* trigonal RbSr2GdSn12O16 in P3: ML-HSE06 estimated band gap 2.4 eV
* hexagonal K3Gd6H6Se4S2 in P6_3/mmc: ML-HSE06 estimated band gap 0.0 eV
* monoclinic LaSb15Cl48 in Cm: ML-HSE06+D3 estimated band gap 4.0 eV
* TaUSbTe in Pmm2: ML-HSE06 estimated band gap 0.0 eV
* monoclinic potassium lithium bismuth chloride (KLiBiCl5) in C2/c: ML-HSE06 estimated band gap 4.3 eV
* monoclinic LaAlZn2GeTe3 in Cc: ML-HSE06 estimated band gap 1.2 eV
* CuLi2Np3Se6 in C2/m: ML-HSE06 estimated band gap 1.2 eV
* monoclinic Ca5Si2As6 in C2/c: ML-HSE06 estimated band gap 1.3 eV
* Cs2Po3Ge2S8 in I-42m: ML-HSE06 estimated band gap 2.1 eV
* Cd7H4Cl21F7 in P-1: ML-HSE06 estimated band gap 3.6 eV
* Pb3Nb4O13 in R3m: ML-HSE06 estimated band gap 3.5 eV
* orthorhombic rubidium manganese zirconium selenide (RbMnZrSe3) in Cmcm: ML-HSE06 estimated band gap 0.0 eV
* Mn2Tl4O9F3 in C2: ML-HSE06 estimated band gap 1.1 eV
* monoclinic CuAs2P2 in P2_1: ML-G0W0 with spin-orbit coupling estimated band gap 0.9 eV
* In3ClH2 in P3: ML-HSE06 estimated band gap 0.5 eV
* orthorhombic intermetallic Ca2Pd2In in Immm: ML-HSE06 estimated band gap 0.0 eV
* tetragonal Ho2Ge2O7: ML-HSE06 (remark: 4f levels left out) estimated band gap 5.8 eV
* orthorhombic potassium vanadium arsenide (KV4As10) in Cmcm: ML-HSE06 estimated band gap 0.0 eV
* orthorhombic barium magnesium beryllium arsenide (Ba7MgBe35As30) in Pbca: ML-HSE06 estimated band gap 0.7 eV
* Hg(OH)F in R3m: ML-HSE06 estimated band gap 2.3 eV
* Ruddlesden–Popper Rb2La2Ti3O10: ML-HSE06 estimated band gap 3.5 eV
* orthorhombic Li3VSe2S2 in Cmm2: ML-HSE06 estimated band gap 2.5 eV
* monoclinic C8H14O10 in P2_1/c: ML-HSE06 estimated band gap 6.2 eV
* Ba2Sr4Al3Sb3O18 in P-3m1: ML-HSE06 estimated band gap 3.8 eV
* orthorhombic CoO(OH) in Pnma: ML-HSE06 estimated band gap 3.8 eV
* hexagonal zirconium aluminum carbide (Zr5Al3C) in P6_3/mcm: ML-HSE06 estimated band gap 0.0 eV
* murdochite-type Mg6MnO8: ML-GW (G0W0 from r2SCAN) estimated band gap 5.6 eV
* tetragonal Cu2ZnGe3S8 in I4_1/acd: ML-HSE06 estimated band gap 2.0 eV
* GdCu3O3 in P2/c: ML-HSE06 estimated band gap 2.3 eV
* Cd4Te3Se in Pmn21: ML-HSE06 estimated band gap 1.5 eV
* Y2TiCoNi14Ir in Pmmm: ML-HSE06 estimated band gap 0.0 eV
* La3NS3 in P21/c: ML-HSE06 estimated band gap 2.6 eV